Formula, Method, Remark, Electron barrier height [eV]
monolayer GaS on ZrC(100), ML-r2SCAN+rVV10 with HSE06 band edges, this method failed a lab check, 0.4
ML antimonene on an Ir(111) electrode, ML-r2SCAN+rVV10 with HSE06 band edges, this method failed a lab check, 1.0
ML SnS on an Ir(111) electrode, ML-r2SCAN+rVV10 with HSE06 band edges, this method failed a lab check, 1.0
ML InSe on a VS₂ electrode, ML-r2SCAN+rVV10 with HSE06 band edges, this method failed a lab check, 1.4
monolayer ZrS2 on ZrSiS, ML-r2SCAN+rVV10 with HSE06 band edges, this method failed a lab check, 0.3
ML Bi₂Te₃ on a Sc(0001) electrode, ML-r2SCAN+rVV10 with HSE06 band edges, this method failed a lab check, -0.7
monolayer GeS on Sb(01-12), ML-r2SCAN+rVV10 with HSE06 band edges, this method failed a lab check, 1.1
ML PtTe₂ on a Ti₂CCl₂ electrode, ML-r2SCAN+rVV10 with HSE06 band edges, this method failed a lab check, 0.8